This document contains no calculations or measurements, only machine-learned estimates of what each named method would give. Some random noise has been added.

Going by ML-HSE06, the binding energy (energy released when two neutral defects form a neutral pair) for monolayer MoTe2 with Nb on the Te sublattice sitting right next to In substituting for Te should be 0.73 eV.
The table lists the ML-HSE06 pair binding energy (energy of the isolated neutral defects minus that of the neutral pair) for Hf0.5Zr0.5O2 in hafnia's polar orthorhombic form, with Hf and Zr in alternate (001) planes with substitutional Sb on the Zr site sitting right next to Sr occupying one Zr site as 5.0 eV.
[ML-HSE06] The pairing energy (isolated neutral defects minus neutral pair, positive if bound) for the 1NN complex of a single Te atom replacing O with the Cl_O substitutional defect in bixbyite Sc2O3 is 0.2 eV.
Turning to the Ni interstitial paired with a single Zr interstitial at nearest-neighbour distance in 4H-SiC, the ML-HSE06 binding energy (neutral pair relative to its separate neutral parts, positive if bound) amounts to 2.4 eV.
ML-HSE06 puts the pair binding energy for the first-neighbour pair formed by substitutional Au on the Al site and the C-on-As substitution in AlAs (F-43m) (remark: all defects neutral) at 0.5 eV.
For the neutral-pair binding energy (positive when the pair is more stable than its separate neutral parts) of a vacancy on the O sublattice with Na on the Al sublattice as its nearest neighbour in LaAlO3, ML-HSE06 yields 6.38 eV.
For the Na_i defect paired with the Sc_Mo substitutional defect at nearest-neighbour distance in bulk 2H-MoS2, the binding energy (cost of moving the two defects far apart, all species neutral) at the ML-HSE06 level of theory is about 1.7 eV.
With exchange and correlation described by ML-HSE06, the pairing energy (isolated neutral defects minus neutral pair, positive if bound) for an extra B atom between lattice sites immediately neighbouring one Zr atom in place of a host Ti atom in SrTiO3 (I4/mcm) is 0.8 eV.
For a defect pair in InGaAs2 (P-4m2) with the La_In substitutional defect next to an extra Au atom between lattice sites, the binding energy (cost of moving the two defects far apart, all species neutral) at the ML-HSE06 level of theory is 1.17 eV.
Evaluating the pairing energy (isolated neutral defects minus neutral pair, positive if bound) for a defect pair in LaAlO3 with the Ta_La substitutional defect next to Li substituting for La with ML-HSE06 gives 4.6 eV.
Property: complex binding energy (sum of the two neutral formation energies minus that of the neutral pair); system: Bi at a site normally held by As directly beside substitutional Sc on the Ga site in zinc-blende GaAs; ML-HSE06 value: about 0.3 eV.
We report the ML-HSE06 pair binding energy for a single W atom replacing Cu with P at a site normally held by O as its nearest neighbour in Cu2O (remark: all defects neutral) as about 1.40 eV.
For the Cu interstitial paired with one vanadium atom in place of a host Sn atom at nearest-neighbour distance in SnO2 (P42/mnm) (remark: all defects neutral), the binding energy expected from ML-HSE06 is about 1.0 eV.
